# Surrogate-model predictions for possibly hypothetical materials (not simulated directly)

When the La-Ir-Ni compound La3Ir2Ni3 [Cmcm] is calculated with ML-r²SCAN, the intraband plasma frequency is 2.25 eV. When the hafnium niobium boride HfNbB4 [Immm] is calculated with ML-r2SCAN+rVV10, the intraband plasma frequency is 7.00 eV. We ran ML-r²SCAN on the Sc-Mn-Ru compound Sc2Mn3Ru [C2/m] and found that its intraband plasma frequency is 2.09 eV. When DyBe13 [Fm-3c] is calculated with ML-r²SCAN, the intraband plasma frequency is 4.18 eV. When Ba2Cu5Al5 [Amm2] is calculated with ML-r²SCAN, the intraband plasma frequency is 2.72 eV. When the copper germanide CuGe64 [R-3m] is calculated with ML-r²SCAN, the intraband plasma frequency is 1.49 eV. We ran ML-r²SCAN on P3Mn [Pm-3n] and found that its intraband plasma frequency is 2.50 eV. We ran ML-r²SCAN on the Ta-W-Nb compound Ta3WNb [Immm] and found that its intraband plasma frequency is 6.90 eV. When the palladium tin telluride Pd6Sn2Te [P-62m] is calculated with ML-r²SCAN, the intraband plasma frequency is 4.39 eV. When Nb8Si2RhAs4 [I-42m] is calculated with ML-r²SCAN, the intraband plasma frequency is 2.47 eV. When Ca2Ni6Ge2Mo5W [I-42m] is calculated with ML-r²SCAN, the intraband plasma frequency is 2.20 eV. We ran ML-r²SCAN on the Sc-Co-Zn compound Sc4Co3Zn [P4/mmm] and found that its intraband plasma frequency is 3.90 eV. When the Ni-Au-Ir compound NiAu2Ir [I4/mmm] is calculated with ML-r²SCAN, the intraband plasma frequency is 4.98 eV. We ran ML-r²SCAN on the Mg-Cu-Ag compound Mg3CuAg4 [I4/mmm] and found that its intraband plasma frequency is 8.08 eV. We ran ML-r²SCAN on the V-Fe-Ni compound V3Fe7Ni6 [C2/m] and found that its intraband plasma frequency is 3.12 eV. We ran ML-r²SCAN on Ca3Cr3Si6NiRu2 [Ima2] and found that its intraband plasma frequency is 1.76 eV. When AcMg2InAg12 [Pm] is calculated with ML-r²SCAN, the intraband plasma frequency is 4.70 eV. When Lu7TeS5 [Cmcm] is calculated with ML-r²SCAN, the intraband plasma frequency is 2.64 eV. When the niobium tantalum boride NbTa3B4 [Pmm2] is calculated with ML-r²SCAN, the intraband plasma frequency is 4.46 eV. When the Hf-Al-Cu-Pd compound Hf3Al3Cu4Pd4 [P3m1] is calculated with ML-r²SCAN, the intraband plasma frequency is 3.17 eV. We ran ML-r²SCAN on the Ti-Nb-Ir-Al compound TiNbIrAl [F-43m] and found that its intraband plasma frequency is 0.97 eV. We ran ML-r²SCAN on FeIrPd [P4/nmm] and found that its intraband plasma frequency is 4.41 eV. We ran ML-r²SCAN on the La-Co-Ga compound La5CoGa [C2/c] and found that its intraband plasma frequency is 1.97 eV. When the La-Ir compound LaIr [P63/mmc] is calculated with ML-r2SCAN+rVV10, the intraband plasma frequency is 3.32 eV. We ran ML-r²SCAN on the Sr-La-Ni compound SrLa3Ni8 [R3m] and found that its intraband plasma frequency is 2.60 eV. We ran ML-r²SCAN on CuAu14In [Amm2] and found that its intraband plasma frequency is 6.92 eV. We ran ML-r²SCAN on the hafnium tantalum carbide HfTa2C3 [Immm] and found that its Drude plasma frequency calculated with r2SCAN is 6.86 eV. When the Sc-Pt-Zn compound Sc2Pt2Zn15 [P-4m2] is calculated with ML-r²SCAN, the intraband plasma frequency is 4.14 eV. We ran ML-r²SCAN on MgTi2NiPt2Hf2 [P-4m2] and found that its intraband plasma frequency is 2.72 eV. When the Ca-Rh-Ga compound CaRh2Ga9 [P6/mmm] is calculated with ML-r²SCAN, the intraband plasma frequency is 3.47 eV. We ran ML-r²SCAN on Ca2Sc2Si2O [I4/mmm] and found that its intraband plasma frequency is 1.15 eV. When ZnV3Se6 [P6322] is calculated with ML-r²SCAN, the intraband plasma frequency is 0.91 eV.